Estimates for ideal, clean interfaces

Pm-3m ScPd3(110) on P4/mbm Hf3Si2(100)
functional: ML-estimated r²SCAN+rVV10
work of separation: 4.46 J/m²

Zr₃Si(100) (P4₂/n) on RbLaO₂(101̄4) (R3̄m)
functional: ML-estimated r²SCAN+rVV10
remark: this method failed a lab check: work of separation
work of separation: 1.4 J/m²

TaC(001) (rock salt type)/Rh(001) interface
functional: ML-estimated r²SCAN+rVV10
remark: this method has passed no lab check, and failed one on pairs that react
work of separation: 4.05 J/m²

MgTi₂O₅(110) (Cmcm) on CaWO₄(001) (I4₁/a)
functional: ML-estimated r²SCAN+rVV10
work of separation: 0.97 J/m²

Ag₂SiS₃(001) (P2₁/c) on BAs(100) (F4̄3m)
functional: ML-estimated r²SCAN+rVV10
work of separation: 0.94 J/m²

Al(100) (Fm3̄m) on YGe(010) (Cmcm)
functional: ML-estimated r²SCAN+rVV10
work of separation: 1.88 J/m²

DyH₂(111) (Fm3̄m) on TeO₃(0001) (R3̄c)
functional: ML-estimated r²SCAN+rVV10
remark: this method failed a lab check: work of separation
work of separation: 5.38 J/m²

RuB₂(110) (Pmmn) on Cr₅B₃(001) (I4/mcm)
functional: ML-estimated r²SCAN+rVV10
work of separation: 5.51 J/m²

I4/mcm W5Si3(110) on Fm-3m Pt(110)
functional: ML-estimated r²SCAN+rVV10
work of separation: 5.16 J/m²

P-4m2 AlGaAs2(112) [zincblende (110)] on I-42d AgInS2(110)
functional: ML-estimated r²SCAN+rVV10
work of separation: 1.51 J/m²

CoAl(110) (Pm3̄m) on SrTl(110) (Pm3̄m)
functional: ML-estimated r²SCAN+rVV10
work of separation: 2.13 J/m²

PdTe(101̄0) (P6₃/mmc) on FeNi₃(100) (Pm3̄m)
functional: ML-estimated r²SCAN+rVV10
work of separation: 2.5 J/m²